Ge₂Se₃Te (space group Cm, #8), V_Se defect, growth conditions giving the lowest defect formation energy / ML-r²SCAN+rVV10 with HSE06 band edges (remark: further charges may be stable) / formation energy with Fermi level in mid gap: 1.0 eV
Au (001) deposited on PbO (001) (litharge structure) / ML-r²SCAN+rVV10 with HSE06 band edges / electron barrier: 1.0 eV
Fddd TiGe₂ (111)/F4̄3m InP (100) junction / ML-r²SCAN+rVV10 (remark: this method failed a lab check) / work of separation: 1.5 J/m²
crystalline HfMoN2 on amorphous Al2O3 with 7 O/nm² between them / ML-DFT (r2SCAN) (remark: a learned potential made the glass) / unrelaxed work of separation: 3.8 J/m²